ML estimates for materials that may not exist:

Q: What does ML-r2SCAN give for cubic Co4AuSe8 (F-43m)?
A: The reflectivity for light of wavelength 650 nm is 41.5 %.

Task: estimate the ML-r2SCAN result for orthorhombic Sr2Np3Sn11O23 (Cmmm).
Answer: reflectivity for light of wavelength 650 nm 16.5 %

Q: What does ML-r2SCAN give for tetragonal ordered Ge3Al0.25Ga0.75 (P4/mmm)?
A: The reflectivity for light of wavelength 650 nm is 57.0 %.

Task: estimate the ML-r2SCAN result for Mn5Ge (P-1).
Answer: reflectivity for light of wavelength 650 nm 52.1 %

Task: estimate the ML-r2SCAN result for tetragonal ScNiRh4Al2 (P4/mmm).
Answer: reflectivity for light of wavelength 650 nm 55.9 %

Task: estimate the ML-r2SCAN result for cubic ZrRu3C (Pm-3m).
Answer: reflectivity for light of wavelength 650 nm 45.9 %

Task: estimate the ML-r2SCAN+U result for tetragonal CuRuO4 (I41md).
Answer: reflectivity for light of wavelength 650 nm 45.1 %

Q: What does ML-r2SCAN give for hexagonal BaErCd4 (P6/mmm)?
A: The reflectivity for light of wavelength 650 nm is 54.5 %.

Task: estimate the ML-r2SCAN result for orthorhombic Ca2Rh5Sn4 (Fmmm).
Answer: reflectivity for light of wavelength 650 nm 54.9 %

Q: What does ML-r2SCAN give for BaAuGaGe (Amm2)?
A: The reflectivity for light of wavelength 650 nm is 47.6 %.

Task: estimate the ML-r2SCAN result for orthorhombic Y2PdZn5 (Cmcm).
Answer: reflectivity for light of wavelength 650 nm 73.5 %

Task: estimate the ML-r2SCAN result for ZrZn2Al (P42/mcm).
Answer: reflectivity for light of wavelength 650 nm 44.4 %